compound	space group	functional	position of the lowest plasmon resonance [eV]
ScNi2Pd	I-43m	ML-DFT (r2SCAN)	9.9
ZnZrCoHf	I-4	ML-DFT (r2SCAN)	15.7
Sr4In8TeIr2Se	Amm2	ML-DFT (r2SCAN)	11.8
SrCo4Zn8	I4/mmm	ML-DFT (r2SCAN)	13.0
Sc6MnRh5	Immm	ML-DFT (r2SCAN)	11.2
Hf3VGa2	P4_2/nmc	ML-DFT (r2SCAN)	17.2
Ho2Sc4Sb3Te15	Cm	ML-r2SCAN+rVV10	15.8
MgZr2Ta3N6	C2/m	ML-DFT (r2SCAN)	16.2
Sr2MgPO6	P213	ML-DFT (r2SCAN)	1.5
Ti2Ta4Al3	P-3m1	ML-DFT (r2SCAN)	19.2
Y4ScTe7	Cm	ML-DFT (r2SCAN)	14.5
Ti3Rh2Zn	P-3m1	ML-DFT (r2SCAN)	12.9
Sr4Ca5La	P4/mmm	ML-DFT (r2SCAN)	6.1
NiSi5	Im-3m	ML-r2SCAN+rVV10	18.8
Sr2Ag2Al	Fdd2	ML-DFT (r2SCAN)	8.6
ScSi2Ga6	P6/mmm	ML-DFT (r2SCAN)	15.2
HfPtCo	I4mm	ML-DFT (r2SCAN)	13.9
NbSc3C2As2	P3m1	ML-DFT (r2SCAN)	17.9
Ac3SnGe3C	Pm-3m	ML-DFT (r2SCAN)	12.9
Sc3Mg3Zn2Ga	P-62m	ML-DFT (r2SCAN)	12.8
Ti4ZnGaC2	P-6m2	ML-DFT (r2SCAN)	15.3
LaCu9Zn3	C2/m	ML-DFT (r2SCAN)	11.9
Ba2PdSi6Al	R-3m	ML-DFT (r2SCAN)	13.3
Ba8Ta4Al12Zn12Sn3Bi	R3m	ML-DFT (r2SCAN)	11.9